Machine-learning estimates, not calculations

| Crystal | Theory | Remark | Work of separation [J/m²] |
|---|---|---|---|
| hexagonal Ru2B3(10-12)/hexagonal InGaO3(0001) interface | ML-r²SCAN+rVV10 | this method failed a lab check: work of separation | 2.3 |
| Fd-3m MgCu2(100) on P-3m1 La2O2Se(0001) | ML-r²SCAN+rVV10 | this method failed a lab check: work of separation | 1.1 |
| hexagonal Be(0001)/orthorhombic LaRh(001) interface | ML-r²SCAN+rVV10 | - | 2.6 |
| tetragonal TiAl(001)/tetragonal Ni3P(100) interface | ML-r²SCAN+rVV10 | - | 4.7 |
| skutterudite IrAs3(110)/cubic MgTe2(110) interface | ML-r²SCAN+rVV10 | - | 1.3 |
| R-3m RbLuS2(0001) on Fd-3m Si(111) | ML-r²SCAN+rVV10 | - | 0.5 |
| trigonal CaIr2P2(10-10)/monoclinic Cu2GeSe3(010) interface | ML-r²SCAN+rVV10 | - | 1.4 |
| α-Cr2O3(0001)/SiO2(101) [P4_12_12] interface | ML-r²SCAN+rVV10 | - | 2.4 |
| CsCl-type TbZn(100)/α-Al(100) interface | ML-r²SCAN+rVV10 | - | 2.5 |
| I4/mcm Cr5B3(001) on P4/nmm Ta2Se(001) | ML-r²SCAN+rVV10 | - | 2.5 |
| tetragonal FePt(100)/rhombohedral Pt2Te3(0001) interface | ML-r²SCAN+rVV10 | - | 1.6 |
| P63/mmc Ta4AlC3(0001) on P-3m1 SrMg2As2(0001) | ML-r²SCAN+rVV10 | this method failed a lab check: work of separation | 1.8 |
| monoclinic InTaO4(110)/antiperovskite Sr3BiN(110) interface | ML-r²SCAN+rVV10 | - | 1.9 |
| B2 TiRe(111)/B2 VTc(110) interface | ML-r²SCAN+rVV10 | - | 5.2 |
| P63mc BeO(10-10) on P-3c1 Mg4Nb2O9(0001) | ML-r²SCAN+rVV10 | - | 1.6 |
| cubic HfO2(111)/orthorhombic LaOS(110) interface | ML-r²SCAN+rVV10 | - | 0.8 |
| hexagonal Mg(10-10)/body-centered tetragonal In(110) interface | ML-r²SCAN+rVV10 | - | 1.2 |
| cubic LaPd3(111)/tetragonal TaO2(110) interface | ML-r²SCAN+rVV10 | - | 1.8 |
| hexagonal Co(10-11)/hexagonal Ta5N6(0001) interface | ML-r²SCAN+rVV10 | - | 3 |
| R3m InSe(0001) on P-3m1 SnSe2(0001) | ML-r²SCAN+rVV10 | - | 0.3 |
| Pm-3m TmTl(110) on I-42m Ag2BaGeS4(110) | ML-r²SCAN+rVV10 | this method failed a lab check: work of separation | 1.8 |
| rhombohedral TlBiS2(10-14)/monoclinic VS4(11-1) interface | ML-r²SCAN+rVV10 | - | 0.3 |
| Sr(001) on a LiNbO3(11−20) substrate | ML-r²SCAN+rVV10 | this method failed a lab check: a work of adhesion's change between two substrates | 1.5 |
| tetragonal Sr4As2O(001)/cubic Rb2Se(110) interface | ML-r²SCAN+rVV10 | - | 0.5 |